Predictions of a model fitted to DFT for real and hypothetical materials (not calculations).

Crystal	Space group	System	Functional	Result
As4La	P41212	300 K	ML-DFT-r2SCAN	lattice thermal conductivity κL 1.30 W/m-K
CuLaMgTe3	P21/m	-	ML-r²SCAN+rVV10	DOS effective mass md* of the conduction band 0.54 m0
AgIr4Pd4	I4/mmm	-	ML-DFT-r2SCAN	rms electron group velocity at EF 3.38 ×10⁵ m/s
CoIr2Rh	C2/m	-	ML-DFT-r2SCAN	absorptive part of the interband relative permittivity at 0.5 eV 169